Surrogate-model predictions

compound; theory; remark; work of separation [J/m²]
vanadium disilicide (11−21)/strontium(001) interface; ML-predicted r²SCAN+rVV10; this method has passed no lab check, and failed one on pairs that react; 1.58
NaCl-type lanthanum bismuthide (100) covered by cubic ScPt₃(110); ML-predicted r²SCAN+rVV10; -; 2.64